Estimated by a model fitted to DFT

polar orthorhombic HfO2, Lu in place of one Hf atom next to a Li atom at an interstitial site / estimated HSE06 / charge-conserving binding energy for Lu_Hf(-1) + Li_i(-1) → Lu_Hf–Li_i(-2) 0.11 eV